According to ML-r2SCAN with HSE06 band edges, substitutional aluminum on the nitrogen site in GaN (space group #160) (remark: further charges may be stable) has a transition level ε(+1/0) measured from the VBM of 2.2 eV.